1. a-Y2Zr2O7 on a Ge7Sn substrate: ML-r²SCAN with hybrid band edges (remark: a learned potential made the glass; this method failed a lab check) electron barrier 2.87 eV